Neural-network predictions for possibly hypothetical materials:

ML-r2SCAN+rVV10 with HSE06 band edges run on niobium(110) [Im-3m] on beryllium fluoride (10-10) [P3121] (remark: this method failed a lab check) finished: electron injection barrier = 3.57 eV
ML-r2SCAN+rVV10 with HSE06 band edges run on Im-3m Fe(100) on Pnnm OsP2(001) (remark: this method failed a lab check) finished: electron injection barrier = 0.70 eV